Estimates, from a fitted model

# ML-estimated lattice constant a [Å]; ML-estimated mean atomic volume [Å³]; ML-estimated Young's modulus E [GPa]; ML-estimated Debye temperature [K]
Ag<sub>0.3</sub>Cu<sub>0.7</sub>Mn<sub>3</sub>N<sub>0.91</sub> (space group Pm-3m, #221) = 3.917 12.4 210 425
EuSr<sub>3</sub>SiN<sub>4</sub> (space group I4<sub>1</sub>/a, #88) = 8.70 17.5 110 341
Ca<sub>2</sub>SiAs<sub>2</sub>Rh<sub>5</sub> (space group P4/mbm, #127) = 7.67 16.2 170 321
Nb0.516Zr0.344CoSb (space group F-43m) = 6.297 18.0 190 362
Na6AsO5Br (space group F-43m) = 9.34 15.8 54 355
HgCr13 (space group Fm-3c) = 8.53 12.6 250 509
Pr<sub>26</sub>Sn<sub>9</sub>Ru<sub>8</sub> (space group P4/mbm, #127) = 10.05 28 66 185
BaAu4 (space group I4/m) = 6.67 22 54 142
Yb(FeSn3)4 (space group Im-3) = 8.67 21 110 261
Zn<sub>2</sub>NF (space group I4<sub>1</sub>/amd, #141) = 4.862 11.8 140 405
Tl2Cr9S11 (space group R-3) = 6.255 18.1 80 282
BiI<sub>0.6</sub>Br<sub>0.4</sub>O (space group P4/nmm, #129) = 4.008 23 54 157
Sr<sub>2</sub>LuFe<sub>3</sub>O<sub>8</sub> (space group P4/mmm, #123) = 3.914 12.4 180 438
Ca<sub>5</sub>Cr<sub>3</sub>ClO<sub>12</sub> (space group P6<sub>3</sub>, #173) = 9.54 14.2 90 414
Sr<sub>2</sub>TaSbO<sub>6</sub> (space group R-3, #148) = 6.128 14.5 110 328
Li<sub>6</sub>CdCl<sub>8</sub> (space group Fm-3m, #225) = 9.53 19.0 39 303
Sm<sub>3</sub>WS<sub>6</sub>Cl<sub>3</sub> (space group P6<sub>3</sub>/m, #176) = 10.75 22 72 257
Er3I29Si4B10 (space group P4/nmm) = 11.43 35 19 124
Nb0.1575Cr1.83Ti0.96V0.0525 (space group Fd-3m) = 7.78 14.0 180 472
PCuSn (space group P6<sub>3</sub>mc, #186) = 4.421 20 90 281
DyFe2Au2 (space group P4/nmm) = 3.913 17.4 120 234
KLaMnCl6O6 (space group P-31c) = 7.97 21 28 213
Al<sub>2</sub>Pt<sub>0.12</sub>Au<sub>0.88</sub> (space group Fm-3m, #225) = 6.63 17.8 110 306
Pd<sub>21</sub>Ga<sub>6</sub>Sb<sub>2</sub> (space group Fm-3m, #225) = 4.957 15.0 160 290